Surrogate-model predictions

Q: What does surrogate HSE06 give for the vanadium interstitial neighboring substitutional Si on the Cu site in cuprous oxide (Cu2O) (space group Pn-3m)?
A: The binding energy (neutral defects, positive if bound) is 1.02 eV.

Task: estimate the ML-estimated HSE06 result for the nearest-neighbour configuration of the Zr_W substitutional defect and P substituting for W in 2H-WSe2.
Answer: pair binding energy for a Fermi level at the conduction band's bottom -0.57 eV

Q: What does surrogate HSE06 give for the nearest-neighbour pair of an interstitial H atom and Ta on the Al sublattice in α-Al2O3 (space group R-3c) (remark: shallow levels aren't counted)?
A: The (0/-1) level measured from the valence band maximum is 6.73 eV.

Task: estimate the ML-HSE06 result for substitutional Cl on the O site immediately neighbouring one Ba atom in place of a host Ga atom in β-Ga2O3.
Answer: binding energy with the Fermi level at mid-gap 0.69 eV

Q: What does surrogate HSE06 give for a complex of an extra, interstitial C atom and a F interstitial in monoclinic ZrO2 (space group P21/c)?
A: The binding energy at E_F = the conduction band's bottom is 0 eV.

Task: estimate the surrogate HSE06 result for the Mg_Si-Si_C complex in 4H-SiC.
Answer: binding energy with the Fermi level at mid-gap 0.3 eV

Q: What does estimated HSE06 give for a single O interstitial in the first coordination shell of the Pd-on-Si substitution in diamond cubic Si (remark: shallow levels aren't counted)?
A: The transition level for +1/0 relative to the VBM is 0.14 eV.

Q: What does ML-HSE06 give for the nearest-neighbour configuration of a single N interstitial and Y at a site normally held by Hf in monoclinic HfO2 (remark: shallow levels aren't counted)?
A: The +3/+2 thermodynamic level (from VBM) is 0.11 eV.

Task: estimate the ML-estimated HSE06 result for the La_Si-Sb_Si complex in beta-Si3N4 (space group P63/m).
Answer: association energy for La_Si(-1) + Sb_Si(-1) → La_Si–Sb_Si(-2) -0.11 eV

Q: What does ML-predicted HSE06 give for an extra, interstitial H atom beside C in place of one O atom in rhombohedral LaAlO3 (remark: shallow levels aren't counted)?
A: The transition level below conduction band (+3/+1) is 2.95 eV.

Q: What does estimated DFT (r2SCAN) give for vanadium migration by the interstitial mechanism in GaSb (space group F-43m) (zinc-blende, charge 0)?
A: The migration barrier is 0.82 eV.

Q: What does ML-estimated HSE06 give for the As_N-Zn_Al complex in w-AlN?
A: The binding energy for As_N(+3) + Zn_Al(0) → As_N–Zn_Al(+3) is 2.44 eV.

Q: What does ML-predicted HSE06 give for one Ta atom in place of a host In atom and one Al atom in place of a host In atom side by side in zinc-blende InP (remark: shallow levels aren't counted)?
A: The +2/+1 ionization level above the VBM is 0.97 eV.

Q: What does estimated HSE06 give for the nearest-neighbour pair of a single Hf vacancy and a vacant Hf site in HfZrO4 (space group Pc) (an ordered alloy)?
A: The complex binding energy with E_F at the host's own trapped hole's level is 1.47 eV.

Task: estimate the ML-HSE06 result for Co at an interstitial site in the first coordination shell of the As-on-O substitution in HfSiO4 (space group I41/amd).
Answer: binding energy (positive if they attract) (between neutral defects) 3.64 eV

Task: estimate the ML-estimated HSE06 result for substitutional Sb on the Zn sublattice diffusing with a Zn vacancy with charge -1 in ZnS (zinc-blende).
Answer: hopping barrier for long-range diffusion 1.67 eV

Task: estimate the ML-predicted HSE06 result for the nearest-neighbour configuration of a single Si atom replacing Ti and one Cr atom in an interstitial position in tetragonal SrTiO3 (remark: shallow levels aren't counted).
Answer: transition level above valence band (+2/+1) 2.14 eV

Task: estimate the surrogate HSE06 result for the first-neighbour pair formed by interstitial H and interstitial H in bixbyite In2O3.
Answer: binding energy of the neutral pair -0.28 eV

Q: What does ML-estimated HSE06 give for K on Sc's site next to interstitial vanadium (V, which isn't a vacancy) in cubic Sc2O3 (space group Ia-3) (remark: shallow levels aren't counted)?
A: The transition level above valence band (+1/0) is 3.02 eV.

Task: estimate the ML-r2SCAN result for S_i, q = -2 in SnO2 (space group P42/mnm) (rutile).
Answer: migration barrier 0.6 eV

Q: What does estimated r2SCAN give for interstitial Br carrying total charge +1 in wurtzite BeO?
A: The activation energy for migration is 1.68 eV.

Task: estimate the ML-HSE06 result for S on C's site next to interstitial Na in diamond (C).
Answer: binding energy (positive if they attract) (S_C(-1) + Na_i(+1) → S_C–Na_i(0)) 2.54 eV

Q: What does ML-HSE06 give for Na on In's site next to a vacancy of In in In0.5Ga0.5As, with In and Ga in alternate (001) planes (the real alloy is mostly random)?
A: The binding energy of the -2 complex is 0.52 eV.

Task: estimate the ML-estimated HSE06 result for La on Zn's site next to a vacancy of O in wurtzite ZnO (space group P63mc).
Answer: binding energy, neutral complex from neutral partners 0.29 eV